an ML model of the study of adsorption in HSE06+D4 (starting from r2SCAN's structures) predicts that the (100) surface of cubic Sc₇WN₈ (Fm3̄m) has an adsorption energy of hydrogen from HSE06 with the D4 dispersion correction of -0.79 eV.
ML-r2SCAN predicts that the (301) surface of tetragonal In₂Ga₂Ge (P4/mbm) has an O adsorption energy (r2SCAN) of -0.11 eV.
an ML model of the study of adsorption in HSE06+D4 (starting from r2SCAN's structures) predicts that the (111) surface of cubic Mg₂Pt (Fd3̄m) has a HSE06-D4 adsorption energy of CO of -1.10 eV.
an ML model of the study of adsorption in HSE06+D4 (starting from r2SCAN's structures) predicts that the (110) surface of cubic HfCu₄Zn (F4̄3m) has an adsorption energy of fluorine from HSE06 with the D4 dispersion correction of -2.16 eV.